ML-r2SCAN+rVV10 predicts that tetragonal CsAgUS3 (P4/nmm) has a predicted minimum direct band gap of 0.6 eV. ML-HSE predicts that rhombohedral TiAg2SI3O15 (R3) has a predicted minimum direct band gap of 1.7 eV. ML-HSE predicts that orthorhombic Ag2ScRuO5 (Cmcm) has a predicted minimum direct band gap of 1.6 eV. ML-r2SCAN+U predicts that triclinic Sr2CoWO6 (P-1) has a predicted minimum direct band gap of 2.5 eV.